Estimates, from a fitted model

Columns: ML-estimated work function [eV]; ML-estimated thermal conductivity [W m⁻¹ K⁻¹]; ML-estimated Hill shear modulus [gigapascals]; ML-estimated volume per atom [Å³]
SbTeBr is 5.12 1.0 11.4 32
ZrSe1.7S0.3 is 5.31 4.4 24.5 25
Zr0.92Ti0.08 (P63/mmc) is 3.88 15 35.6 23
CsInBr4 (Pnma) is 4.59 0.48 5.0 39
CoSe4Zr2 is 4.60 1.6 36.6 21
CdHg3C6O6N6Cl2 is 5.48 1.2 9.8 17.0
Li2Ca2ZnGe2 is 3.04 2.0 32.5 21
ScNb2 is 3.55 17 28.1 19.8
CaBr6 (Pm-3m) is 5.48 0.8 4.90 35
Nb3Pd is 4.20 11 73 17.1
PtAg2 is 4.80 210 51 16.2
O8H7 is 5.59 2.5 7.6 9.0
Si10H3NBr5 is 4.51 3.3 11.5 23
Pr6N5 is 2.41 7.8 47.4 18.5
Bi0.6Sb0.4 is 4.45 10 15.8 34
LiCa2Al(GeN2)4 is 4.74 5.1 75 12.2
H4C11I4Cl2 (P-1) is 4.89 2.5 5.8 18.4
K2Hg3Te4 is 4.63 0.38 9.4 34
AsSe2 is 4.95 1.7 11.5 26
Na7Co3O8 is 3.73 3.0 26.7 13.1
Hf0.85Nb0.15C0.82 is 3.80 29 173 13.2
As2Zr2O is 4.17 3.8 44.0 19.0
P0.99Se0.01 is 4.44 16 19.5 21